Estimates from a network trained on simulations for known or invented materials:

compound; space group; theory; result
Hf9InAl2(1 1 2); No. 123; ML-r²SCAN; E_vac − EF 4.22 eV
C12H8Br2MnN4; Pnnm; ML-HSE06; electronic contribution to the dielectric constant 2.97